1. Al₂Au₈Ga [#12]: ML-r2SCAN reflectance (450 nm) 65 %
2. La3Si3Ag4Pt4 [P21/m]: ML-r2SCAN reflectance (450 nm) 42 %